* Ag₃FeS₆ in No. 36: ML-r²SCAN shear modulus 11.0 GPa
* Ba₄MgZnTe₂O₁₂ in No. 166: ML-r²SCAN electronic permittivity 3.94
* As2Te2O9 in R-3c: ML-r²SCAN mean electron mass 0.88 electron masses
* a-Ga₁₀Ge₃₁Si₉Se₃₇S₁₃ (at.%): ML-r2SCAN+D3 (remark: a learned potential made the glass) formation energy -0.25 eV/atom
* CuGa₂AsSe₂ in No. 36, V_As defect: ML-HSE06 (remark: further charges may be stable) transition level above valence band (+1/0) 0.36 eV
* a-(GeO₂)₀.₇₁₈(B₂O₃)₀.₁₄₁(Al₂O₃)₀.₁₄₁: ML-r2SCAN with HSE06's shift (remark: a learned potential made the glass; this method failed a lab check) predicted Tauc gap 4.97 eV
* ZnN₂·H₂O in No. 62: ML-HSE06 predicted band gap 4.87 eV
* Zr₂TaNb₃Zn₂O₁₆ in No. 62: ML-DD-r2SCANH predicted band gap 4.92 eV